Surrogate-model predictions

Ti4O5(001) (I4/m) with a BaNbO3(100) (Pm-3m) overlayer by estimated r2SCAN+rVV10 => work of separation (WoS) 2 J m⁻²
P6/mmm LaCu2(10-11) on I4/mmm ZrAl3(001) by estimated r2SCAN+rVV10 => work of separation (WoS) 2.62 J m⁻²
P21/m TaSe3(10-2) on Pm-3m YZn(110) by estimated r2SCAN+rVV10 => work of separation (WoS) 1.93 J m⁻²
vanadium(110) (Im-3m) with a thorium(111) (Fm-3m) overlayer by estimated r2SCAN+rVV10 => work of separation (WoS) 3.26 J m⁻²
Zr5Te6(10-10) (P-3m1) with a niobium monoboride (111) (Cmcm) overlayer by estimated r2SCAN+rVV10 => work of separation (WoS) 2.47 J m⁻²
trinickel silicide (100) (Pm-3m) with a Zr9S2(001) (I4_1/amd) overlayer by estimated r2SCAN+rVV10 => work of separation (WoS) 4.58 J m⁻²
ruthenium monosilicide (100) (P2_13) with a cadmium fluoride (111) (Fm-3m) overlayer by estimated r2SCAN+rVV10 => work of separation (WoS) 1.12 J m⁻²
Pnma ZrPtGe(001) on Pm-3n V3Si(100) by estimated r2SCAN+rVV10 => work of separation (WoS) 3.88 J m⁻²
thulium nitride (100) (Fm-3m) with a calcium dialuminate (100) (C2/c) overlayer by estimated r2SCAN+rVV10 => work of separation (WoS) 0.92 J m⁻²
ZrW2(110) (Fd-3m) with a scandium arsenide (100) (Fm-3m) overlayer by estimated r2SCAN+rVV10 => work of separation (WoS) 2.7 J m⁻²
zinc oxide (11-20) (P6_3mc) with a silver zinc tin sulfide (001) (I-42m) overlayer by estimated r2SCAN+rVV10 => work of separation (WoS) 1.03 J m⁻²
Im-3m Nb(100) on R3m MoS2(0001) by estimated r2SCAN+rVV10 (remark: this method failed a lab check: work of separation) => work of separation (WoS) 2.15 J m⁻²
sodium iodide (100) (Fm-3m) with a nickel disilicide (111) (Fm-3m) overlayer by estimated r2SCAN+rVV10 (remark: this method failed a lab check: work of separation) => work of separation (WoS) 0.32 J m⁻²
Fm-3m Au(110) on F-43m LiZnN(110) by estimated r2SCAN+rVV10 (remark: this method failed a lab check: work of separation) => work of separation (WoS) 1.71 J m⁻²
lithium phosphate (101) (Pnma) with a SrN6(001) (Fddd) overlayer by estimated r2SCAN+rVV10 => work of separation (WoS) 0.77 J m⁻²
indium fluoride (10-14) (R-3c) with a Hf3Ge2(110) (P4/mbm) overlayer by estimated r2SCAN+rVV10 (remark: this method failed a lab check: work of separation) => work of separation (WoS) 3.26 J m⁻²